Estimates, from a fitted model

Columns: ML-estimated enthalpy of formation [eV per atom]; ML-estimated volume per atom [Å³]
Sn₀.₈₄₇₅Ge₀.₁₄₉₅Se (#62) = -0.42, 26
intermetallic MoCu₄ = 0.14, 12.5
europium lead oxide (Eu₀.₉₄Pb₀.₀₆O) (#225) = -3.07, 17.2
Li₄Sb₃CS₈ = -0.67, 21
praseodymium rhodium manganese oxide (PrRh₀.₉₆Mn₀.₀₄O₃) = -2.46, 12.1
K₁₂Si₇O₂₀ = -2.73, 16.1
sodium manganese sulfide (Na₂MnS₃) = -1.05, 21
niobium silver sulfide (NbAgS) = -0.62, 17.4